Estimates, from a fitted model

# ML-estimated band gap [eV]; ML-estimated volume per atom [Å³/atom]
B3Ba3Eu0.04O9Sc0.96 is 5.30 13.39
Ca₃BiTa₀.₆V₂.₄O₁₂ is 2.71 14.04
KNdP₄S₁₂ [P2₁] is 2.95 24.6
Ho₃CeO₆ is 3.17 14.98
Ag2SeS3 is 1.85 21.6
Ba₀.₂₃Sr₀.₇₇TiO₃ is 3.34 12.13
NaBPO₄F [Cc] is 7.85 11.18
RbZrMnCuP₃ is 0.50 20.6